| compound | symmetry | case | method | remark | result |
|---|---|---|---|---|---|
| Be₂W₃O₈ | P6₃mc, No. 186 | - | ML-r²SCAN+U | - | bulk modulus B 211 GPa |
| BaZn₂O₃ | Immm, No. 71 | K substituting for Ba, under the most favorable growth conditions for the defect | ML-r²SCAN with HSE06 band edges | further charges may be stable | formation energy with the Fermi level at midgap -0.45 eV |
| ordered In₀.₁₂₅Ga₀.₈₇₅SiSb | Pmn2₁, No. 31 | Sb antisite on the Ga site, under the most favorable growth conditions for the defect | ML-r²SCAN+rVV10 with HSE06 band edges | further charges may be stable | formation energy with the Fermi level at midgap 1.56 eV |
| TlHfO(AsO₄) | P4₁, No. 76 | (101) surface plane | ML-r2SCAN meta-GGA | - | specific surface energy 0.82 J/m^2 |